# Machine-learning estimates for known or invented materials (not simulated directly)

Q: What does ML-r2SCAN+U give for BaSrMn2P4O16 [P21/c] (T = 300 K)?
A: The monoisotopic lattice thermal conductivity is 2.02 W/mK.

Task: estimate the ML-RPBE result for the (001) surface of Ba5Au4 [P21/c].
Answer: energy of adsorption of CO (GGA-RPBE) -0.60 eV

Task: estimate the ML-DFT-r2SCAN result for Ta2Sn3GeMo18 [P4/mmm].
Answer: compression modulus 236 GPa

Task: estimate the ML-DFT-HSE06 result for Pd3Sn5Se8 [P2/m].
Answer: predicted band gap 0.00 eV

Task: estimate the ML-r2SCAN and r2SCAN+rVV10 result for Zn3ZrS5 [Pmc21].
Answer: high-frequency dielectric constant 6.81

Task: estimate the ML-r2SCAN and r2SCAN+rVV10 result for Cs2ZrSb2 [Ibam].
Answer: high-frequency dielectric constant 6.92

Task: estimate the ML-DFT-r2SCAN result for Zr4In2BN [P-3m1].
Answer: plasma frequency ωp 3.36 eV

Task: estimate the ML-HSE06 + spin-orbit coupling result for the junction between Al0.375In0.625As and Hg0.4375Cd0.25Mg0.3125S0.875Se0.125, (001) orientation, at the in-plane lattice constant of GaSb (remark: this method failed a lab check).
Answer: conduction band offset (Hg0.4375Cd0.25Mg0.3125S0.875Se0.125 relative to In0.625Al0.375As) -0.29 eV

Task: estimate the ML-r2SCAN+rVV10 with HSE06 band edges result for C on P's site in AsP5 [Cm] (remark: further charges may be stable).
Answer: acceptor ionization energy (0/−1) 0.10 eV

Task: estimate the ML-DFT-r2SCAN result for Y3AlN [Pm-3m].
Answer: room-temperature resistivity 25.9 micro-ohm cm

Q: What does ML-DFT-r2SCAN give for a neutral vacant magnesium site (Va_{Mg}) in MgBe3Se4 [P-43m] (μ_Mg at the Mg-rich limit)?
A: The formation energy is 4.82 eV.

Q: What does ML-r2SCAN+rVV10 give for amorphous Ta94Sr6 oxide (remark: a learned potential made the glass)?
A: The density (d) is 7.39 g/cm^3.